Estimates for ideal, clean interfaces

surrogate r2SCAN+rVV10 predicts that NiAl(110) in contact with MgO(110) (rock salt type) (remark: this method failed a lab check: a work of adhesion's change between two substrates) has a work of separation of 1.98 J/m².
surrogate r2SCAN+rVV10 gives rhombohedral MgAl2Se4(0001) on a tetragonal Ga2Te5(100) substrate a work of separation of 0.18 J/m².
surrogate r2SCAN+rVV10 predicts that half-Heusler YPtSb(100) on an orthorhombic RuSb2(101) substrate has a work of separation of 2.06 J/m².
surrogate r2SCAN+rVV10 gives hexagonal Hf(0001) on a wurtz-stannite AgCd2GaS4(100) substrate (remark: this method failed a lab check: work of separation) a work of separation of 2.86 J/m².
surrogate r2SCAN+rVV10 gives Pnnm Pd2B(110) on Pm-3m HfRu(110) a work of separation of 3.57 J/m².
surrogate r2SCAN+rVV10 predicts that face-centered cubic Pd(100) on a L12 TmIn3(100) substrate has a work of separation of 3.92 J/m².
surrogate r2SCAN+rVV10 gives hexagonal MoN(10-10) on an orthorhombic OsP2(101) substrate (remark: this method failed a lab check: work of separation) a work of separation of 3.24 J/m².
surrogate r2SCAN+rVV10 predicts that cubic Pd3Sn(111) on a NaCl-type LiH(100) substrate (remark: this method failed a lab check: work of separation) has a work of separation of 0.99 J/m².